ML estimates for real and hypothetical materials

When body-centered tetragonal indium (101) deposited on TlICl$_{2}$ (01-12) (R-3m) is calculated with ML-r²SCAN+rVV10 with HSE06 band edges (remark: this method failed a lab check), the Schottky barrier height for electrons is 0.51 eV.

When O on N's site in MgSnN2 in I-42d is calculated with ML-r²SCAN with HSE06 band edges (remark: further charges may be stable), the ε(+/0) − E$_{v}$ is 2.16 eV.

When amorphous Se70Sc30 oxide is calculated with an ML model of a learned potential, the dens. is 3.64 g/cm^3.

When SrSm$_{2}$MoO$_{6}$ in P2$_{1}$/c is calculated with ML-r²SCAN+U (remark: without LO-TO splitting), the top zone-centre optical mode is 674 cm-1.

When the (110) surface of Rh11Si5 in Pm-3m is calculated with ML-RPBE, the DFT (RPBE) adsorption energy for S* is -1.77 eV.

When P63/mmc Zr(0001) on R-3c LaAlO3(0001) is calculated with ML-r²SCAN+rVV10 with HSE06 band edges (remark: this method failed a lab check), the Schottky barrier height for electrons is 0.95 eV.

We ran ML-r2SCAN on zirconia with an Al$_{3}$Mg overlayer (remark: a learned potential made the glass) and found that its work per unit area to separate the interface without relaxation is 2.03 J/m^2.

When Hg0.4375Cd0.5625Te/Hg0.3125Mg0.6875Se0.1875Te0.8125 on CdTe(001) is calculated with ML-HSE06+SOC (remark: this method failed a lab check), the conduction band offset (Hg$_{0.3125}$Mg$_{0.6875}$Se$_{0.1875}$Te$_{0.8125}$ relative to Hg$_{0.4375}$Cd$_{0.5625}$Te) is 0.54 eV.